Approximate values from a learned model for known or invented materials (not simulated directly).

[ML-r²SCAN] SrMn2CrO6 (P21/c, #14): hole mass = 5.0 m_0
[ML-r²SCAN] tantalum oxide nitride (P63/m, #176): hole mass = 2.53 m_0
[ML-r²SCAN] BaAlO2(O2) (P-1, #2): hole mass = 5.8 m_0
[ML-r²SCAN+U, without spin-orbit coupling, averaged at 300 K, over all directions] lead(II) orthovanadate (C2, #5): average effective mass of holes = 2.04 m_0
[ML-HSE06 with spin-orbit coupling where it matters, averaged at 300 K, over all directions] LaSrSbO (Pmma, #51), carriers: both: average effective mass of holes with the HSE06 hybrid functional = 0.263 m_0
[ML-r²SCAN+rVV10] Rb2AuIBr6 (P21/c, #14): hole mass = 1.46 m_0
[ML-r²SCAN] Na5PuO5 (C2/m, #12): hole mass = 15.8 m_0
[ML-r²SCAN+rVV10] N8H12S2 (Cmmm, #65): hole mass = 2.55 m_0